Values estimated by a neural network for possibly hypothetical materials (not simulated directly).

Hf3SnO8 [I-42m, no. 121]
functional: ML-r2SCAN meta-GGA
electron effective mass m*: 0.73 m_e

ordered Ba0.5Ca0.5S [P1, no. 1]
functional: ML-r2SCAN meta-GGA
remark: without LO-TO splitting
highest optical phonon frequency at Γ: 276 cm^-1

amorphous Zr71La11Lu10Y8 oxide
functional: ML-r2SCAN+rVV10
remark: a learned potential made the glass
formation energy per atom: -3.72 eV/atom

film of HfO2(101) [P42/nmc] on InTaO4(110) [P2/c]
functional: ML-r2SCAN+rVV10 with HSE06 band edges
ΔEv (HfO2 relative to InTaO4): 0.28 eV

CsSbMn4Te3 [Amm2], (113) surface
functional: ML-r2SCAN meta-GGA
surface energy σ: 0.32 J/m^2

Co2GaB [P-3m1, no. 164]
functional: ML-r2SCAN meta-GGA
predicted VBM–CBM gap: 0.00 eV

β-(InxGa1−x)2O3 (x = 0.125)/β-(AlxGa1−x)2O3 (x = 0.75) interface (substrate: β-Ga2O3(010))
functional: an ML model of a dielectric-dependent hybrid+SOC
remark: this method failed a lab check
ΔEv (β-In0.25Ga1.75O3 relative to β-Al1.5Ga0.5O3): 0.09 eV

LaMg(111) [Pm-3m]/CaPdF6(01-12) [R-3]
functional: ML-r2SCAN+rVV10
remark: this method failed a lab check
interface separation energy: 6.40 J/m^2

YxBi1−xScO3 (x = 0.5)/KNbO3 interface (substrate: YGa0.25Lu0.75O3(001))
functional: an ML model of a dielectric-dependent hybrid+SOC
remark: this method failed a lab check
ΔEv (Y0.5Bi0.5ScO3 relative to KNbO3): 0.73 eV

tristrontium tungstate (Sr3WO6) [R-3, no. 148], point defect Cu_i
functional: ML-DD-RSH-CAM
remark: further charges may be stable
(-1/0) defect level above the top of the valence band: 5.75 eV

C16H13BAs2 [P21, no. 4]
functional: ML-r2SCAN+rVV10
electron effective mass m*: 4.0 m_e

Co2PdPt [Pmma, no. 51]
functional: ML-r2SCAN meta-GGA
heat of formation: -0.06 eV/atom

Sr2Pd3As3 [Immm, no. 71]
functional: ML-r2SCAN meta-GGA
predicted VBM–CBM gap: 0.00 eV

ordered Cd0.875Zn0.125Te [F-43m, no. 216], point defect Sc_Zn
functional: ML-r2SCAN+rVV10 with HSE06 band edges
remark: further charges may be stable
(0/+1) defect level above the top of the valence band: 1.56 eV

BaBi(SeO3)2Cl [Cmc21], Se migration by the interstitial mechanism, charge: 2, path: the easiest
functional: ML-r2SCAN on a learned potential's paths
Em: 0.48 eV

Mg2BN2Br [R-3m, no. 166], point defect v_B, in the growth regime where the defect forms most readily
functional: ML-r2SCAN with HSE06 band edges
remark: further charges may be stable
ΔHf (EF = E_VBM + Eg/2): 3.72 eV

amorphous Si0.75Sr0.16Mg0.09O1.57N0.12
functional: an ML model of a learned potential
density (d): 2.75 g/cc

Ag(100)/1L-GaTe junction
functional: ML-r2SCAN+rVV10 with HSE06 band edges
remark: this method failed a lab check
φBn: 0.45 eV

BaCu3Ga2 [Cmmm, no. 65]
functional: ML-r2SCAN meta-GGA
heat of formation: -0.19 eV/atom

amorphous Ge76Se15Te9
functional: an ML model of a learned potential
density (d): 4.90 g/cc

crystalline Zr3ScN4/a-HfSiO4 gate stack, with 2 O/nm² at the interface
functional: ML-r2SCAN meta-GGA
remark: a learned potential made the glass
W_sep (unrelaxed): 2.68 J/m^2

CaAl2HfO6 [Pccm, no. 49]
functional: ML-r2SCANh
predicted VBM–CBM gap: 6.55 eV

SrPd4Au2 [I4/mmm, no. 139]
functional: ML-r2SCAN meta-GGA
heat of formation: -0.39 eV/atom

GdUSe6 [Amm2, no. 38]
functional: ML-r2SCAN meta-GGA
shear elastic modulus: 25.1 GPa

CaHgGe2P4 [I-4, no. 82], (121) slab
functional: ML-r2SCAN meta-GGA
surface energy σ: 0.56 J/m^2

Zr24GaCo18BiSb2 [Amm2, no. 38]
functional: ML-r2SCAN meta-GGA
heat of formation: -0.32 eV/atom

Ir4Ni2Pt [R-3m, no. 166], (0001) slab
functional: ML-r2SCAN meta-GGA
surface energy σ: 1.56 J/m^2

Ta3W [R-3m, no. 166]
functional: ML-r2SCAN meta-GGA
ħω_p: 7.09 eV

amorphous Ni92B8 oxide
functional: ML-r2SCAN+rVV10
remark: a learned potential made the glass
mass per unit volume: 5.42 g/cc

Sr4PdTi3O12 [P-1, no. 2]
functional: ML-HSE06 hybrid DFT
ion-clamped dielectric constant: 5.77

amorphous SiO2-Y2O3-TiO2-Al2O3 (molar ratio 62.6:19:14.7:3.7)
functional: ML-r2SCAN meta-GGA
remark: a learned potential made the glass
formation energy per atom: -3.24 eV/atom

Ti5Rh4Zn [P4/mmm], (102) surface
functional: ML-r2SCAN meta-GGA
surface energy σ: 1.94 J/m^2